These calculated values have been blurred a little, so none is exact

Calculations on an As_Si substitution next to carbon replacing an oxygen atom in α-quartz SiO2 with approximate HSE06 (remark: As_Si–C_O(+1) can rearrange into a lower defect; As_Si–C_O can rearrange into a lower defect) yield a binding energy (positive if they attract) (As_Si(+1) + C_O(0) → As_Si–C_O(+1)) of 2.31 eV.
Calculations on the C_O-Sn_Hf complex in baddeleyite-type HfO2 with approximate HSE06 (remark: some electrons of C_O–Sn_Hf(-4) may be the host's own) yield a transition level for -2/-4 relative to the VBM of 5.34 eV.
Calculations on the 1NN complex of the V_Si defect with one S atom in place of a host Si atom in diamond cubic Si (Fd-3m) with approximate HSE06 yield a transition level above valence band (0/-1) of 1.05 eV.
With approximate r2SCAN, we obtain for interstitially diffusing Be in charge state +2 in YOF (rhombohedral) a diffusion barrier (within the (0 0 1) plane) of 1.18 eV.
With approximate r2SCAN, we obtain for migration of interstitial Ca in TiO2 (I41/amd) (anatase, charge +2) a migration barrier (in all three dimensions) of 0.83 eV.
Calculations on a complex of P at a Si site and substitutional Si on the N sublattice in beta-Si3N4 with approximate HSE06 (remark: P_Si–Si_N(0) can rearrange into a lower defect; P_Si–Si_N can rearrange into a lower defect) yield a binding energy (attraction positive) for P_Si(+1) + Si_N(-1) → P_Si–Si_N(0) of 2.64 eV.
With approximate HSE06, we obtain for a complex of oxygen substituting for carbon and a V_Si vacancy in 3C-SiC (remark: v_Si can rearrange into a lower defect) an energy released by the reaction O_C(+1) + v_Si(-1) → O_C–v_Si(0) of 4.36 eV.
With approximate HSE06, we obtain for a complex of F replacing an O atom and a H interstitial in beta-Ga2O3 (C2/m) a charge-conserving binding energy for F_O(+1) + H_i(+1) + 2 e⁻ → F_O–H_i(0) of 0.65 eV.